A fitted model's guesses for possibly hypothetical materials:

| crystal | space group | case | method | remark | result |
|---|---|---|---|---|---|
| AsSSc4Te2 | P2/m, monoclinic | (1 0 -2) surface plane | ML-r2SCAN+rVV10 | - | specific surface energy 0.81 J/m2 |
| Sb8Se3S9 | P-1 | O on S's site, in the growth that favours it most | ML-r2SCAN+rVV10 with HSE06 band edges | further charges may be stable | ΔHf (EF = E_VBM + Eg/2) 0.48 eV |